A fitted model's guesses for possibly hypothetical materials (not calculations).

1. Pt-terminated delafossite-structured PtCoO<sub>2</sub>(0001) covered by W(110): ML-r²SCAN+rVV10 (remark: this method failed a lab check) wetting angle 34 deg
2. Ta-terminated aluminium diboride-structured TaB<sub>2</sub>(0001) covered by Fe(110): ML-r²SCAN+rVV10 (remark: this method failed a lab check) wetting angle 27 deg
3. Li-terminated γ-LiAlO2-structured LiAlO<sub>2</sub>(101) covered by Ca(111): ML-r²SCAN+rVV10 (remark: this method failed a lab check) wetting angle 57 deg
4. TaN(11−20) (ε-TaN type) covered by Pd(111): ML-r²SCAN+rVV10 (remark: this method failed a lab check) wetting angle 66 deg
5. Ga(010) on NbB(111) (CrB structure): ML-r²SCAN+rVV10 (remark: this method failed a lab check) wetting angle 1 deg
6. wolframite-structured InTaO<sub>4</sub>(010) covered by Ca(111): ML-r²SCAN+rVV10 (remark: this method failed a lab check) wetting angle 0 deg
7. thortveitite-structured Sc<sub>2</sub>Si<sub>2</sub>O<sub>7</sub>(111) covered by Cr(110): ML-r²SCAN+rVV10 (remark: this method failed a lab check) wetting angle 119 deg
8. Pt3Sn(111) on ZnTiO3(0001) (ilmenite structure): ML-r²SCAN+rVV10 (remark: this method failed a lab check) wetting angle 108 deg
9. TiN(001) on SnO2(110) (rutile structure): ML-r²SCAN+rVV10 (remark: this method failed a lab check) wetting angle 91 deg
10. CuPd(110) on OsB2(110) (ruthenium diboride structure): ML-r²SCAN+rVV10 (remark: this method failed a lab check) wetting angle 22 deg
11. bixbyite-structured Y<sub>2</sub>O<sub>3</sub>(110) covered by Au(111): ML-r²SCAN+rVV10 (remark: this method failed a lab check) wetting angle 101 deg
12. Ni(001) on MgGa2O4(001) (spinel structure): ML-r²SCAN+rVV10 (remark: this method failed a lab check) wetting angle 124 deg
13. Co2Si-structured Ni<sub>2</sub>Si(100) covered by Cu(001): ML-r²SCAN+rVV10 (remark: this method failed a lab check) wetting angle 52 deg
14. Ti-terminated 312 MAX-structured Ti<sub>3</sub>AlC<sub>2</sub>(0001) covered by Pt<sub>3</sub>Sn(111): ML-r²SCAN+rVV10 (remark: this method failed a lab check) wetting angle 0 deg
15. S-terminated 211 MAX-structured Ti<sub>2</sub>SC(0001) covered by Ag(111): ML-r²SCAN+rVV10 (remark: this method failed a lab check) wetting angle 78 deg
16. B-terminated aluminium diboride-structured TiB<sub>2</sub>(0001) covered by Ag(111): ML-r²SCAN+rVV10 (remark: this method failed a lab check) wetting angle 0 deg
17. rock salt-structured KCl(001) covered by Be(0001): ML-r²SCAN+rVV10 (remark: this method failed a lab check) wetting angle 152 deg
18. orthorhombic perovskite-structured YAlO<sub>3</sub>(001) covered by Sr(001): ML-r²SCAN+rVV10 (remark: this method failed a lab check) wetting angle 1 deg
19. Ag(001) on LiTaO3(11−20) (lithium niobate structure): ML-r²SCAN+rVV10 (remark: this method failed a lab check) wetting angle 116 deg
20. Sr(111) on NaCl(110) (rock salt structure): ML-r²SCAN+rVV10 (remark: this method failed a lab check) wetting angle 88 deg
21. Ir(111) on Ti-ended Ti5Si3(0001) (Mn5Si3 structure): ML-r²SCAN+rVV10 (remark: this method failed a lab check) wetting angle 37 deg
22. fluorite-structured SrF<sub>2</sub>(110) covered by In(101): ML-r²SCAN+rVV10 (remark: this method failed a lab check) wetting angle 104 deg
23. TiN(001) on ZrC(001) (rock salt structure): ML-r²SCAN+rVV10 (remark: this method failed a lab check) wetting angle 103 deg
24. Al-terminated 211 MAX-structured Ti<sub>2</sub>AlC(0001) covered by Os(0001): ML-r²SCAN+rVV10 (remark: this method failed a lab check) wetting angle 76 deg